According to ML-r2SCAN with HSE06 band edges, Sc2Sb deposited on ZnO(10-10) (remark: this method failed a lab check) has an n-type barrier height of -0.27 eV.
According to ML-DFT (r2SCAN), amorphous SiO2/HfO2 with an oxide layer of 75% Th and 25% Ba (remark: a learned potential made the glass; this method failed a lab check; the HfO2 is largely crystalline) has a shift in threshold voltage of -0.715 V.
According to ML-DFT (r2SCAN), Cr and Ti on each other's sites in ZrTi5CrGe (Pmm2) (charge: 0) has a ΔE for site exchange of a nearby atom pair of -0.02 eV.
At the ML-r2SCAN+rVV10 with HSE06 band edges level, the I-42d ZnSnP2(100)/F-43m InAs(110) interface shows a VBO (film − the substrate) of -0.13 eV.
According to ML-r2SCAN+rVV10, the neutral S vacancy in Ba6Bi2S9 (P-3m1, trigonal) (S-rich) has an energy of formation of 2.50 eV.
According to ML-DFT (r2SCAN), LiTaIrGa (F-43m, cubic) has an incompressibility of 197 GPa.
At the ML-r2SCAN+rVV10 level, Mg2HgTe3 (Pnnm) shows an incompressibility of 34.9 GPa.
According to ML-DFT (r2SCAN), Ta7Se2P (Cm, monoclinic) has an estimated band-gap energy of 0.00 eV.
According to ML-r2SCAN with HSE06's shift, glassy Ti0.66Hf0.34O2 (remark: a learned potential made the glass; this method failed a lab check) has an estimated Tauc gap of 4.12 eV.
According to ML-DFT (r2SCAN), the Pt impurity in Au at T = 800 K has a free energy of solute segregation to grain boundaries of -0.06 eV.
According to ML-DFT (r2SCAN), Cs8Co3MoW2Re2N14 (P1, triclinic) has a formation energy of -0.42 eV/atom.
At the ML-r2SCAN with HSE06's shift level, glassy Ge31Sb25Se10Te34 (remark: a learned potential made the glass; this method failed a lab check) shows an estimated Tauc gap of 0.43 eV.
According to ML-DFT (r2SCAN), glassy In0.65Si0.35O1.675 (remark: a learned potential made the glass) has an ε_s of 11.4.
According to ML-r2SCAN with HSE06 band edges, WSi2 deposited on ZnO(0001) (remark: this method failed a lab check) has an n-type barrier height of -0.57 eV.
According to ML-r2SCAN+rVV10 with HSE06 band edges, Cl replacing Se in AgInP2Se6 (P-31c, trigonal) (remark: further charges may be stable) has a (0/-) CTL above the VBM of 0.88 eV.
At the ML-DFT (r2SCAN) level, the (30-31) MgCaRuNbO6 surface (P6_3/mmc, hexagonal) shows a surface energy of 1.39 J m-2.
According to ML-r2SCAN+rVV10, glassy Zn0.41W0.39Te0.2O1.98 (remark: a learned potential made the glass) has a tensile modulus of 47.4 GPa.
According to ML-DFT (r2SCAN), RbLaSe2O8 (I4/mmm, tetragonal) has a high-frequency dielectric constant of 2.85.
At the ML-DFT (r2SCAN) level, the (001) HfF4 surface (P2_1/c, monoclinic) (from the bulk band edges) shows an ionization potential (IP) of 11.29 eV.
At the ML-r2SCAN+D4 level, Ba3Mg3Be4Te10 (Pmm2, orthorhombic) shows an incompressibility of 38.4 GPa.
At the ML-r2SCAN with HSE06 band edges level, TiPt8 deposited on Si(111), with interfacial P (remark: this method failed a lab check) shows an n-type barrier height of 0.59 eV.
At the ML-DFT (r2SCAN) level, Au5Pd2Ga (Amm2) shows an estimated band-gap energy of 0.00 eV.
At the ML-RPBE level, the (0001) Cs2ZrW3O12 surface (R-3m, rhombohedral) shows a Cl adsorption energy (RPBE) of 0.42 eV.
According to ML-DFT (r2SCAN), CaAg(ZrO3)2 (C2/c) has a CBM effective mass of 7.6 mₑ.
At the ML-HSE06 + SOC level, the In0.1875Ga0.8125As/GaAs0.25P0.75 heterojunction on a (001) GaP substrate (remark: this method failed a lab check) shows a VBO (first layer − the second layer) of 0.60 eV.
According to ML-r2SCAN+rVV10 and HSE06, Ba3GdInTe6 (R-3c) has a total (electronic + ionic) dielectric constant of 15.0.
According to ML-r2SCAN+U and HSE06, CuZnVO4 (R-3, rhombohedral) has a high-frequency dielectric constant of 4.79.
At the ML model of the study of a defect (r2SCAN, against HSE06's band edges) level, Co replacing Al in Al2O3 (Pbcn, orthorhombic) (remark: further charges may be stable) shows a ΔH_f of the defect at E_F = E_VBM + E_g/2 in its most favorable growth limit of 0.79 eV.
According to ML-hybrid DFT (HSE06), Li2Pa4O11 (R-3c, rhombohedral) has a high-frequency dielectric constant of 4.30.
According to ML-DFT (r2SCAN), the (10-1) MnCrNi3Pd3 surface (P2/m, monoclinic) has a surface energy of 1.92 J m-2.
At the ML-DFT (r2SCAN) level, the neutral As vacancy in YGa7C3As4 (P6_3/m, hexagonal) (As-rich) shows an energy of formation of 2.93 eV.
According to ML-r2SCAN+rVV10 with HSE06 band edges, Rh(001) on LaScO3(010) (orthorhombic perovskite structure) has an n-type barrier height of 3.37 eV.